Surrogate-model predictions

cubic Laves phase MgCu2(110) deposited on trigonal Sm2O2S(0001) by ML-estimated r²SCAN+rVV10 (remark: this method failed a lab check: work of separation) → work of separation (WoS) 1.28 J m-2
tetragonal Fe2B(001) deposited on cubic BaMoO3(100) by ML-estimated r²SCAN+rVV10 → work of separation (WoS) 2.9 J m-2
cubic ScAl3(100) deposited on cubic ZrN(100) by ML-estimated r²SCAN+rVV10 → work of separation (WoS) 1.76 J m-2
D019 Ti3Al(0001) deposited on tetragonal SrHCl(001) by ML-estimated r²SCAN+rVV10 (remark: this method failed a lab check: work of separation) → work of separation (WoS) 0.69 J m-2
hexagonal CuS(0001) deposited on hexagonal TaSi2(10-10) by ML-estimated r²SCAN+rVV10 → work of separation (WoS) 2.58 J m-2
Cmcm Gd3NbO7(010) on P21/m Zn3Mo2O9(001) by ML-estimated r²SCAN+rVV10 → work of separation (WoS) 1.75 J m-2
TaN(11-20) (P-62m) deposited on bcc Cs(100) by ML-estimated r²SCAN+rVV10 → work of separation (WoS) 1.06 J m-2
orthorhombic SiS2(010) deposited on tetragonal Pb2ZrTiO6(100) [perovskite (110)] by ML-estimated r²SCAN+rVV10 → work of separation (WoS) 0.31 J m-2
hexagonal Zr5Si3(10-10) deposited on full-Heusler Co2FeSi(100) by ML-estimated r²SCAN+rVV10 → work of separation (WoS) 4.37 J m-2
Fm-3m Co(100) on Cmcm TaB(010) by ML-estimated r²SCAN+rVV10 → work of separation (WoS) 5.06 J m-2
hexagonal MoP(0001) deposited on hexagonal Ti(10-10) by ML-estimated r²SCAN+rVV10 → work of separation (WoS) 5.2 J m-2
cubic VN(100) deposited on hexagonal NiSb(0001) by ML-estimated r²SCAN+rVV10 → work of separation (WoS) 2.31 J m-2
P-3m1 SrMg2As2(10-11) on P63mc CdBr2(0001) by ML-estimated r²SCAN+rVV10 → work of separation (WoS) 0.25 J m-2
tetragonal NbP(103) deposited on hexagonal Co(10-10) by ML-estimated r²SCAN+rVV10 → work of separation (WoS) 3.38 J m-2
Ca(111)/NiGe(111) interface by ML-estimated r²SCAN+rVV10 (remark: this method has passed no lab check, and failed one on pairs that react) → interfacial cleavage energy 2.26 J m-2
1T-PtTe2(0001) deposited on orthorhombic Mo2C(101) by ML-estimated r²SCAN+rVV10 → work of separation (WoS) 2.12 J m-2